| Crystal | Symmetry | System | Theory | Remark | Result |
|---|---|---|---|---|---|
| ordered OsTe₀.₅Se₁.₅ | Pbcm | (102) slab | ML-r2SCAN+rVV10 | - | ionization potential 4.85 eV |
| Ti₂InC MAX phase | - | (112̄2) slab | ML-r²SCAN | - | adsorption energy of NH3 by r2SCAN -1.42 eV |
| Rh₂Ge/AlGaSb₂ (110) | - | - | ML-r2SCAN with HSE06 band edges | this method failed a lab check | electron barrier 0.46 eV |
| ZrB₂/4H-SiC (0001) | - | - | ML-r²SCAN | - | interface energy 1.52 J/m² |
| BeSb12Pt9Rh2 | I41/a | - | ML-r²SCAN | - | shear modulus 54 GPa |
| amorphous K56Te31Se13 | - | - | ML-r2SCAN+rVV10 | a learned potential made the glass | Young's modulus 21.2 GPa |
| TaPd2 on CdSe(0001) | - | - | ML-r²SCAN | - | interface energy 0.77 J/m² |
| Ti3Ga on Ge(110) | - | - | ML-r²SCAN | - | interface energy 0.12 J/m² |
| Ge/Si0.5625Ge0.4375 on GaAs(001) | - | - | ML-HSE06 + spin-orbit coupling | this method failed a lab check | hole barrier from the first layer into the second 0.38 eV |
| Ga(OH)3 | P63/m | - | ML-r²SCAN | - | static dielectric constant 7.0 |
| Sr₂Mg₅W₃O₁₃ | P2/c | - | ML-r²SCAN | - | formation energy -2.66 eV/atom |
| moskvinite-(Y) (KNa₂YSi₆O₁₅) | - | N substituting for O (N(O)), in the growth that favours it most | ML-r2SCAN with HSE06 band edges | further charges may be stable | formation energy with Fermi level in mid gap 1.80 eV |